According to ML-DFT (r2SCAN), Tl solute in Ru at 500 K has a free energy of grain boundary segregation of -0.98 eV.

At the ML-DFT (r2SCAN) level, AgPt₃Ti₈ (P4/mmm) shows a Drude plasma energy ħΩ_p of 3.77 eV.